Learned estimates of DFT results for real and hypothetical materials (not calculations):

Q: What does ML-r2SCAN+rVV10 give for orthorhombic AgSe2Sn2Te in Cmc21, no. 36?
A: The elastic constant (C12) is 32 GPa.

Q: What does ML-r2SCAN+rVV10 give for orthorhombic Cl3K2Tl in Immm, no. 71?
A: The electron mass (along c) is 2.37 m_e.

Q: What does ML-r2SCAN+U give for rhombohedral InLu7Mo6O30 in R-3, no. 148?
A: The lead of parallel spins over the best other order is 0 meV per magnetic atom.

Task: estimate the ML-r2SCAN+rVV10 shifted to the HSE06 gap result for rhombohedral Cl9La4O3Y2 in R3, no. 146.
Answer: birefringence at 589 nm 0.59